Estimates, from a fitted model

Columns: ML-estimated Young's modulus [gigapascals]; ML-estimated average atomic volume [Å³ per atom]; ML-estimated Knoop hardness [GPa]; ML-estimated Debye θ [K]; ML-estimated melting temperature T_m [K]
BaMnGa (#62), 38.8 27 2.34 180 980
nickel mononitride, 239 8.9 6.9 520 1400
Zr₀.₉₉Ta₀.₀₁C₀.₈₇, 388 13.5 23.2 680 3500
Rb₃C₆₀ (#223), 259 9.4 28.3 790 2100
LiAlH5N, 51 9.0 2.73 540 600
SmFe₉.₉₃Zn₂.₀₇, 156 13.7 6.4 370 1500
Ag2Te0.94Se0.06 (P21/c), 36.9 23 0.353 150 1100
Ta8Fe3Ru2, 282 15.7 11.8 320 2200